Values estimated by a neural network (not first-principles results).

sodium carbide (Na2C2) (I41/acd) was studied in ML-HSE06 hybrid DFT, where its estimated band gap equals 4.65 eV.
MgGe3SeS3 (P-4n2) was studied in ML-HSE06 hybrid DFT, where its estimated band gap equals 1.37 eV.